Ca1 S4 Sc2 in Fd-3m, #227 | ML-r²SCAN | ion-clamped dielectric constant: 5.47
Bi2Se3 monolayer on a Sn (100) electrode | ML-r2SCAN+rVV10 | unrelaxed interfacial cleavage energy: 0.40 J/m2
InAlCrF6 in C2 | ML-HSE06 | estimated band gap: 3.94 eV
Y2O3–La2O3 glass (72 mol% Y2O3, 28 mol% La2O3) | ML-r²SCAN (remark: a learned potential made the glass) | static dielectric constant ε0: 20.3
Pt6 Sb1 Sc1(103) in P4/mmm, #123 | ML-r²SCAN | electron work function: 4.85 eV
amorphous Zr73La16Mg6B5 oxide | ML-r2SCAN with HSE06's shift (remark: a learned potential made the glass; this method failed a lab check) | estimated Tauc band gap: 5.21 eV
Ru1 Si2 Y1 in Pnma, #62 | ML-r²SCAN | ωp: 2.69 eV
C1 Lu1 Rh3 in Pm-3m, #221 | ML-r2SCAN+rVV10 | estimated band gap: 0.00 eV
Mg2 O6 Ru1 Sb1 in C2, #5 | ML-r2SCAN+U and HSE06 | static dielectric constant κ: 10.8
Mo2C on AlN(000-1) | ML-r²SCAN | γ_int: 2.27 J/m2
K4Lu3In(P2S6)4 in R3 | ML-r2SCAN+rVV10 | formation energy from the elements: -0.99 eV per atom
junction between InxGa1−xAs (x = 0.9375) and Zn0.125Mg0.875S0.375Te0.625 on ZnTe(001) | ML-HSE06 + spin-orbit coupling (remark: this method failed a lab check) | valence band lineup (In0.9375Ga0.0625As measured from Zn0.125Mg0.875S0.375Te0.625): 0.77 eV
junction between β-Al0.75In0.5Ga0.75O3 and β-(AlxGa1−x)2O3 (x = 0.25) on β-In0.25Ga1.75O3(010) | an ML model of a dielectric-dependent hybrid + spin-orbit coupling (remark: this method failed a lab check) | valence band lineup (β-Al0.75In0.5Ga0.75O3 measured from β-Al0.5Ga1.5O3): -0.07 eV
MoSSe monolayer (Se side down) on a Pb (111) electrode | ML-r2SCAN+rVV10 | unrelaxed interfacial cleavage energy: 0.42 J/m2
Mg1 Te2 Zn1 in P3m1, #156, Zn-on-Te antisite defect | ML-HSE06 (remark: further charges may be stable) | (+/0) defect level above the top of the valence band: 1.23 eV
Au1 B4 Hf1 in Pbam, #55 | ML-r²SCAN | shear modulus G: 98 GPa
amorphous Al0.7B0.3O1.5 on MoTe2 monolayer | ML-r2SCAN with hybrid band edges (remark: a learned potential made the glass; this method failed a lab check) | conduction band discontinuity (barrier for electrons): 1.88 eV
Pb (111) bonded to CaF2 (110) | ML-r2SCAN+rVV10 (remark: this method failed a lab check) | W_sep: 0.33 J/m2
Eu3 Ni2 Zn2 in Cmc2_1, #36 | ML-PBEsol + spin-orbit coupling | room-temperature resistivity: 61 micro-ohm cm
Pd on BP(001) | ML-r²SCAN | γ_int: -0.28 J/m2
In0.25Ga0.75P/In0.25Al0.75P on In0.0625Al0.9375P(110) | ML-HSE06 + spin-orbit coupling (remark: this method failed a lab check) | valence band lineup (In0.25Ga0.75P measured from In0.25Al0.75P): 0.41 eV
Mn1 Nd1 S3 Sr1(100) in Pnma, #62 | ML-r²SCAN | surface energy σ: 0.75 J/m2
Co4 Cr3 Mn1 O12 in P2_1/m, #11 | ML-r2SCAN+U+rVV10 | estimated band gap: 1.11 eV
Al1 Co1 O3 in Pnma, #62, Al vacancy, in the growth regime where the defect forms most readily | ML-r2SCAN with HSE06 band edges (remark: further charges may be stable) | defect formation enthalpy with the Fermi energy at midgap: 3.76 eV